Machine-learning estimates, not calculations

| compound | symmetry | system | functional | remark | thermodynamic charge transition level (0/-1) from the valence band [eV] |
|---|---|---|---|---|---|
| monoclinic HfO2 | P21/c | first-neighbour pair formed by an empty O lattice site and an extra Ni atom between lattice sites | ML-estimated HSE06 | shallow levels aren't counted | 4.98 |